Note: every value here is a machine-learned estimate of the named method's result; none was calculated or measured. Some random noise has been added.

Entry for a Fe–Mg defect pair (Fe<sub>i</sub>–Mg<sub>Ge</sub>) in diamond-cubic Ge: ML-predicted HSE06 binding energy E<sub>b</sub> for neutral pair from neutral constituents (positive = bound) = 1.4 eV.
Note on the nickel interstitial bound to the In4V cluster in Si: trapping energy (energy released when the neutral cluster binds one more neutral interstitial) with ML-predicted HSE06 is about 1.2 eV.
For the capture energy (drop in energy on adding one neutral interstitial to the neutral cluster) for the defect in diamond cubic Si made by adding a single zinc interstitial to the N2V complex, the ML-predicted HSE06 value is about 4.1 eV.
Entry for a S substitutional complexed with a Ni substitutional in silicon-I: ML-predicted HSE06 E_b for neutral defects (isolated defects minus complex) = 2.11 eV.
[ML-predicted HSE06] The binding energy (positive if they attract) (between neutral defects) for Pt on Si's site next to Sc on Si's site in zinc-blende SiGe (F-43m, an ordered alloy) is 0.4 eV.
With ML-predicted HSE06, the binding energy (positive if they attract) (between neutral defects) for the Nb_Ge–Ni_Si center in zincblende Si₀.₅Ge₀.₅ (ordered alloy) is 1.9 eV.
As for a calcium–cadmium defect pair (Ca(Si)–Cd(Si)) in diamond cubic silicon (Fd3̄m, cubic), the association energy for neutral pair from neutral constituents (isolated defects minus complex) with ML-predicted HSE06 comes out at 1.6 eV.
The ML-predicted HSE06 functional places the trapping energy (energy released when the neutral cluster binds one more neutral interstitial) for an interstitial boron atom added to the dopant-decorated vacancy P2V in germanium (Ge) at 4.2 eV.
Here the interstitial trapping energy (energy before capture minus energy after, neutral charge states throughout) for the complex formed when a single scandium interstitial joins a cluster of four In substituted next to a vacancy in diamond cubic silicon is given by ML-predicted HSE06 as 1.5 eV.
Here the binding energy (positive if they attract) (between neutral defects) for Br on Si's site next to vanadium on Si's site in zinc-blende SiGe (F-43m, an ordered alloy) is given by ML-predicted HSE06 as about 1.6 eV.
The trap binding energy (last interstitial only, all species neutral, positive if trapped) for diamond cubic Si (Fd-3m) containing one zirconium atom in an interstitial position attached to a vacant site bordered by three Zn in substitutional positions, according to ML-predicted HSE06, is 1.99 eV.
We report the ML-predicted HSE06 trapping energy (energy released when the neutral cluster binds one more neutral interstitial) for the defect in diamond cubic Si (Fd-3m) made by adding the sulfur interstitial to a complex of one vacancy and four In on adjoining lattice sites as 4.1 eV.
In the ML-predicted HSE06 description of a complex of a substitutional tantalum impurity at the germanium site and a hafnium interstitial defect in zinc blende Si0.5Ge0.5 (F-43m, #216, ordered alloy), the binding energy (positive if they attract) (between neutral defects) is 1.8 eV.
